{"compound": "In2SnO5", "space_group": "Cc, #9", "method": "ML-r2SCAN+rVV10", "hole mass [m_e]": 5}
{"compound": "Y0.57Si0.34Hf0.09O1.45N0.18 glass", "method": "ML-r2SCAN+rVV10", "remark": "a learned potential made the glass", "formation energy [eV/atom]": -3.3}